SbBO3 in #9 | ML-r²SCAN and r²SCAN+rVV10 | ionic dielectric constant 4.4
manganese tantalum telluride MnTa2Te6 in #12 | ML-r²SCAN+rVV10 | ratio of bulk to shear moduli (K/G) 1.7